# Surrogate-model predictions for known or invented materials

Task: estimate the ML-DFT (r2SCAN) result for the Ru3Re–a-SiO2 interface (remark: a learned potential made the glass).
Answer: unrelaxed work of separation 0.93 J/m²

Q: What does an ML model of a dielectric-dependent hybrid + SOC give for the SrZr0.25Sn0.75O3/LaScO3 heterojunction on a (001) BaTiO3 substrate (remark: this method failed a lab check)?
A: The hole barrier from the first layer into the second is -0.71 eV.